Provenance: each value below was estimated by a machine-learned model emulating the named method, and none was calculated or measured. Some random noise has been added.

The estimated r2SCAN+rVV10 functional places the work of separation (relaxed separated slabs minus the joined interface, per unit area, with the impurity on its preferred side) for the TiAl(101)/BeAl2O4(101) stack with Zr at 7.1 atoms per nm² between the layers (remark: this method failed a lab check: a work of adhesion's change between two substrates) at 2.12 J/m^2.
Checked the estimated r2SCAN+rVV10 work of separation for HfSiO4(101) covered first with 2.6 atoms of Cl per square nanometre and then with Cu(001) (remark: this method failed a lab check: a work of adhesion's change between two substrates) and got 0.6 J/m^2.
For Bi(0001) in contact with baddeleyite-structured ZrO2(-111) across an interface containing Cl at 1.86 monolayer coverage (remark: not checked against measurements), the film-substrate work of separation (including relaxation, with the impurity remaining on the surface where it is more stable) expected from estimated DFT (r2SCAN) is 0.03 J/m^2.
Result for the Sc(0001)/MgAl2O4(001) interface with a sheet density of 1.3e15 H atoms per cm² (remark: this method failed a lab check: a work of adhesion's change between two substrates), estimated r2SCAN+rVV10 level, relaxed adhesion energy (work per area to split the interface, minimized over which surface keeps the impurity): 1.12 J/m^2.
Note on La-terminated La2SiO5(010) covered first with Cl at a coverage of 1/3 ML and then with Fe(110) (remark: this method failed a lab check: a work of adhesion's change between two substrates): film-substrate work of separation (including relaxation, with the impurity remaining on the surface where it is more stable) with estimated r2SCAN+rVV10 is 0.60 J/m^2.
For the Ta(110)/TiB(101) boundary decorated with 1/4 ML of C (remark: this method has passed no lab check, and failed one on pairs that react), we find the estimated r2SCAN+rVV10 work of separation to be about 5.1 J/m^2.
Result for a layer of Cu(111) on a substrate of Pd2Si(10-11) with F impurities at 1.2e15 cm⁻² sandwiched between them (remark: not checked against measurements), estimated DFT (r2SCAN) level, work of separation: 0.41 J/m^2.
Our estimated DFT (r2SCAN) estimate of the relaxed work of separation (cost per unit area of detaching the film, with the impurity on the more favourable face) for TiSi-terminated Ti5Si3(0001) covered first with 5.2 atoms of H per square nanometre and then with Cu(001) (remark: not checked against measurements) is about 2.19 J/m^2.
The estimated DFT (r2SCAN) result for the interfacial work of separation (both surfaces relaxed, impurity retained by the one that binds it more strongly) of Ni(111) on Pt-terminated PtCoO2(0001) with 8.3e14 Ti atoms per square centimetre between them (remark: not checked against measurements) is about 3.5 J/m^2.
Method: estimated r2SCAN+rVV10; property: relaxed separation energy per unit area; structure: the CuZn(110)/CoSi(110) stack with 1.0e15 atoms/cm² of F between the layers (remark: this method has passed no lab check, and failed one on pairs that react); value: 0.57 J/m^2.
The entry for an overlayer of Bi(0001) on tungsten carbide-structured TaN(10-10) with 4.0 atoms of H per square nanometre at the buried interface (remark: not checked against measurements) records the estimated DFT (r2SCAN) work of separation as 0.0 J/m^2.
This section concerns the Mo(110)/Co-terminated CoSi(111) interface with an amount of F equivalent to 1/4 ML (remark: not checked against measurements), whose relaxed film-substrate work of separation in estimated DFT (r2SCAN) is 2.1 J/m^2.
The relaxed work of adhesion obtained with estimated DFT (r2SCAN) for the Cr(110)/TiSi-terminated Ti5Si3(10-11) interface with N at a dose of 8.2e14 cm^-2 (remark: not checked against measurements) is 3.2 J/m^2.
The value we adopt for the estimated DFT (r2SCAN) interfacial work of separation of W2C(101) covered first with an amount of Cl equivalent to 1.10 ML and then with Au(001) (remark: not checked against measurements) is 0.5 J/m^2.
